Predictions of a model fitted to DFT for real and hypothetical materials (not calculations).

SrIr2Sb (R-3m)
functional: ML-r2SCAN meta-GGA
formation enthalpy: -0.40 eV/atom

amorphous Zr0.54W0.25Sr0.21Ox
functional: ML-r2SCAN with HSE06's shift
remark: a learned potential made the glass; this method failed a lab check
estimated Tauc bandgap Eg: 4.41 eV

Ba3La6Ti2Cr4Cu3(10-1) (P2_1/m)
functional: ML-r2SCAN meta-GGA
H adsorption energy (r2SCAN): -0.82 eV

MgBeO2 (Pmc2_1)
functional: ML-GW (G0W0 from r2SCAN)
estimated bandgap energy: 7.77 eV